Estimates, from a fitted model

LuTi2B2C has an ML-estimated elastic stiffness c_12 that is 80 GPa.